# A fitted model's guesses for materials that may not exist (not simulated directly)

At the ML-DFT-PBEsol level, Hf<sub>2</sub>B (I4/mcm) shows a heat of formation of -0.44 eV atom⁻¹.
According to ML-DFT-r2SCAN, Pd2Co21B6 (Fm-3m) has a mean linear CTE at 300 K of 11.6 ppm/K.
At the ML-r2SCAN and r2SCAN+rVV10 level, Hf<sub>3</sub>ScH<sub>3</sub>S<sub>3</sub>O<sub>3</sub> (P1) shows an electronic contribution to the dielectric constant of 6.78.
At the ML-DFT-r2SCAN level, Ca4Au3Ge (Pmm2) shows an unscreened plasma frequency of 3.40 eV.
According to an ML model of a dielectric-dependent hybrid + spin-orbit coupling, the β-Al<sub>0.25</sub>In<sub>0.25</sub>Ga<sub>1.5</sub>O<sub>3</sub>/β-(In<sub>x</sub>Ga<sub>1−x</sub>)<sub>2</sub>O<sub>3</sub> (x = 0.125) heterojunction, pseudomorphic on β-Al<sub>0.5</sub>In<sub>0.5</sub>GaO<sub>3</sub>(001) (remark: this method failed a lab check) has a valence band lineup (β-Al<sub>0.25</sub>In<sub>0.25</sub>Ga<sub>1.5</sub>O<sub>3</sub> measured from β-In<sub>0.25</sub>Ga<sub>1.75</sub>O<sub>3</sub>) of 0.03 eV.
At the ML-r2SCAN+U level, WCrO<sub>6</sub> (R3) shows a modulus of rigidity of 26.7 GPa.
According to ML-DFT-r2SCAN, the a-SiO<sub>2</sub>/a-HfO<sub>2</sub> interface with Th–Zr oxide interlayer (cation ratio 75:25) (remark: a learned potential made the glass; this method failed a lab check; the HfO2 is largely crystalline) has a threshold voltage shift ΔV<sub>th</sub> of -0.334 V.
At the ML-DFT-r2SCAN level, Na<sub>6</sub>TlCrO<sub>8</sub> (P-1) shows a total (electronic + ionic) dielectric constant of 9.4.
At the ML-r2SCAN with HSE06 band edges level, the O self-interstitial (O<sub>i</sub>) in AgMg(CO<sub>3</sub>)(OH) (Pmn2<sub>1</sub>) (remark: further charges may be stable) shows an E(+/0) - E<sub>VBM</sub> of 0.78 eV.
At the ML-DFT-HSE06 level, the (11-20) Hg<sub>3</sub>WO<sub>6</sub> surface (R-3) (from the bulk band edges) shows an IP of 6.80 eV.
According to ML-DFT-r2SCAN, a crystalline Rh<sub>3</sub>Nb/HfO<sub>2</sub> stack (remark: a learned potential made the glass; this method failed a lab check) has an effective work function of the metal on the dielectric of 4.44 eV.
According to ML-r2SCAN+rVV10, glassy (SiO<sub>2</sub>)<sub>0.69</sub>(TiO<sub>2</sub>)<sub>0.31</sub> (remark: a learned potential made the glass) has a density (d) of 2.55 g/cm^3.
According to ML-DFT-r2SCAN, O6SnIn (P-6m2) has a bulk modulus K of 110 GPa.
At the ML-r2SCAN+rVV10 level, Rb<sub>3</sub>UNp<sub>2</sub>S<sub>6</sub> (C2/m) shows an average electron effective mass of 0.45 m₀.
At the ML-DFT-r2SCAN level, Sm<sub>2</sub>Ge<sub>2</sub>O<sub>7</sub> pyrochlore shows an average electron effective mass of 0.36 m₀.
At the ML-r2SCAN+rVV10 level, InTaO<sub>4</sub> (110) (P2/c) covered by HfSe<sub>2</sub> (0001) (P-3m1) (remark: this method failed a lab check) shows a W<sub>sep</sub> of 0.34 J/m2.
At the ML-r2SCAN+rVV10 with HSE06 band edges level, a film of Ir (111) on Si<sub>2</sub>N<sub>2</sub>O (110) shows an n-type Schottky barrier of 4.56 eV.
At the ML-DFT-r2SCAN level, Y<sub>4</sub>SbTe<sub>4</sub> (I4/m) shows a heat of formation of -1.55 eV atom⁻¹.
According to ML-r2SCAN+rVV10 with HSE06 band edges, LaYO<sub>3</sub> (100) (Pnma) grown on RbLuS<sub>2</sub> (10-11) (R-3m) has a valence band lineup (LaYO<sub>3</sub> measured from RbLuS<sub>2</sub>) of -1.22 eV.
According to ML-r2SCAN with HSE06 band edges, a W dopant on a Hf site (W<sub>Hf</sub>) in HfAuGa (F-43m) (remark: further charges may be stable) has an E(+/0) - E<sub>VBM</sub> of 0.54 eV.
At the ML model of the study of adsorption in HSE06 (starting from r2SCAN's structures) level, the (111) surface of CrIrAu2 (P4/mmm) shows a CH<sub>3</sub> adsorption energy (HSE06) of 0.46 eV.
At the ML-r2SCAN+rVV10 with HSE06 band edges level, a Ce dopant on a Ga site (Ce<sub>Ga</sub>) in GaSb (F-43m) (remark: further charges may be stable) shows an E(+/0) - E<sub>VBM</sub> of 0.08 eV.
According to ML-DFT-r2SCAN, the (30-1) LaSc<sub>3</sub>S<sub>6</sub> surface (P2<sub>1</sub>/m) (from the bulk band edges) has an IP of 6.20 eV.
According to ML-r2SCAN+U, Ni<sub>2</sub>InAlO<sub>5</sub> (Cm) (at 300 kelvin) has a κ<sub>L</sub> (isotopically pure) of 15.3 W m-1 K-1.
At the ML-HSE06 + spin-orbit coupling level, the In<sub>x</sub>Al<sub>1−x</sub>P (x = 0.125)/GaSb heterojunction, pseudomorphic on GaSb(001) (remark: this method failed a lab check) shows a valence band lineup (In<sub>0.125</sub>Al<sub>0.875</sub>P measured from GaSb) of -0.96 eV.
According to ML-DFT-r2SCAN, Zr(TeO<sub>3</sub>)<sub>2</sub> (P2<sub>1</sub>) (at 300 kelvin) has a κ<sub>L</sub> (isotopically pure) of 1.14 W m-1 K-1.
According to ML-DFT-r2SCAN, IrZn2Ga2 (P4/nmm) has an estimated band gap of 0.00 eV.
At the ML-DFT-r2SCAN level, melt-quenched amorphous Au<sub>54</sub>Ti<sub>25</sub>Zr<sub>21</sub> (remark: a learned potential made the glass; the modulus is about 15% above a fully relaxed glass's) shows an E-modulus of 90 GPa.
At the ML-r2SCAN+rVV10 level, Y<sub>3</sub>Sc<sub>6</sub>Zn<sub>2</sub> (Im-3m) shows an estimated band gap of 0.00 eV.
According to an ML model of a learned potential, glassy (SiO<sub>2</sub>)<sub>0.953</sub>(La<sub>2</sub>O<sub>3</sub>)<sub>0.047</sub> has a mass per unit volume of 2.53 g/cm^3.
According to ML-DFT-r2SCAN, Sr<sub>2</sub>NpCr<sub>2</sub>OsO<sub>12</sub> (P4<sub>2</sub>/mnm) has a total (electronic + ionic) dielectric constant of 20.8.
According to ML-DFT-r2SCAN, the (11-3) MgTi<sub>4</sub>C<sub>3</sub>N<sub>2</sub> surface (C2/m) has an E<sub>vac</sub> − E<sub>F</sub> of 4.16 eV.